Calculated results with some random noise added

At the approximate HSE06 level, substitutional Nb on the Zr site directly beside Ca on the Zr sublattice in monoclinic ZrO2 shows a -1/-2 level below the conduction band minimum of 0.39 eV.